Learned estimates of DFT results for real and hypothetical materials (not first-principles results).

When TiAl(101) on SnO2-ended BaSnO3(001) (cubic perovskite structure) is calculated with ML-r²SCAN+rVV10 (remark: this method failed a lab check), the work of separation is 2.8 J m-2.
We ran ML-DFT-r2SCAN on a (001)-oriented surface of Ir2 Nb2 Sb1 Ta1 in Cm and found that its surface energy σ is 2.1 J m-2.
We ran ML-DFT-HSE06 on Y2O3–GeO2 glass (39.9 mol% Y2O3, 60.1 mol% GeO2) (remark: a learned potential made the glass) and found that its estimated electronic band gap taking tail states into account is 4.9 eV.
When a (001)-oriented surface of O3 S1 Sr1 in P2₁/m (from the bulk band edges) is calculated with ML-DFT-r2SCAN, the ionisation energy is 5.9 eV.